CaCdSe2 (space group P4/nmm); ML-r²SCAN+rVV10; modulus of rigidity 28.8 GPa
ErS–SiGe(001) interface; ML-r2SCAN meta-GGA; γ_int 0.55 J m-2
LaYZr2 (space group No. 99), Zr vacancy hopping, path: the easiest; ML-r²SCAN on a learned potential's paths; activation energy for migration 0.67 eV
V8N(100) (P4_2/mnm) on top of Ni3P(100) (I-4), coincidence cell 2; ML-r²SCAN+rVV10 (remark: this method failed a lab check); work per unit area to separate the interface into two free surfaces 5.06 J m-2